Estimates for ideal, clean interfaces

| Compound | Theory | Remark | Work of separation [J/m²] |
|---|---|---|---|
| cubic YH<sub>2</sub> (111) on a cubic LaRh<sub>2</sub> (111) substrate | estimated r2SCAN+rVV10 | - | 1.75 |
| cubic LaMg<sub>3</sub> (110) on a hexagonal Ti<sub>5</sub>Si<sub>3</sub> (10-10) substrate | estimated r2SCAN+rVV10 | - | 2.8 |
| Sr(001) on YAlO3(001) (orthorhombic perovskite structure) | estimated r2SCAN+rVV10 | this method failed a lab check: a work of adhesion's change between two substrates | 0.86 |
| hexagonal Os (10-10) on a rhombohedral LiRhO<sub>2</sub> (10-14) substrate | estimated r2SCAN+rVV10 | this method failed a lab check: work of separation | 2.7 |
| rhombohedral AlF<sub>3</sub> (01-12) on a tetragonal Sr<sub>4</sub>As<sub>2</sub>O (001) substrate | estimated r2SCAN+rVV10 | - | 0.64 |
| orthorhombic Ga (111) on a hexagonal YCu<sub>5</sub> (10-10) substrate | estimated r2SCAN+rVV10 | - | 2.59 |
| P-3m1 Ta2C(10-10) on Im-3m Li(110) | estimated r2SCAN+rVV10 | - | 3.37 |
| hexagonal YGa<sub>2</sub> (10-11) on a hexagonal ZrTe (10-11) substrate | estimated r2SCAN+rVV10 | - | 1.89 |
| tetragonal Ti<sub>4</sub>O<sub>5</sub> (100) on a cubic Au (110) substrate | estimated r2SCAN+rVV10 | - | 2.29 |
| hexagonal Co (10-10) on an orthorhombic Ta<sub>3</sub>N<sub>5</sub> (001) substrate | estimated r2SCAN+rVV10 | this method failed a lab check: work of separation | 2.44 |
| tetragonal TiH<sub>2</sub> (101) on a tetragonal CuMnAs (100) substrate | estimated r2SCAN+rVV10 | - | 1.81 |
| cubic HfPdSn (110) on a monoclinic ZrS<sub>3</sub> (001) substrate | estimated r2SCAN+rVV10 | - | 1.36 |